# Approximate values from a learned model for materials that may not exist (not simulated directly)

| Compound | Space group | Method | Remark | Estimated band gap [eV] |
|---|---|---|---|---|
| Nd3Th4N7 | R3 | ML-DFT-r2SCAN | 4f levels left out | 0.00 |
| MgZrAs2Se6 | R3 | ML-r2SCAN+rVV10 | - | 1.24 |
| RbNbS2 | P-6m2 | ML-r2SCAN+rVV10 | - | 0.73 |
| Rb4PdAlBi4 | Pnma | ML-DFT-r2SCAN | - | 0.39 |
| Ba2Au6GeSb | Amm2 | ML-DFT-r2SCAN | - | 0.00 |
| C15H15ClO6 | P21 | ML-r2SCAN+rVV10 | - | 3.41 |
| NaLaEuF6 | P3 | ML-DFT-r2SCAN | - | 0.91 |
| Pt2ZnAl2 | P-3m1 | ML-DFT-r2SCAN | - | 0.00 |